These calculated values have been blurred a little, so none is exact

With approximate HSE06, we obtain for a vacancy of O next to a vacancy of O in monoclinic HfO2 a location of ε(+3/+2) above the valence band edge of 3.32 eV.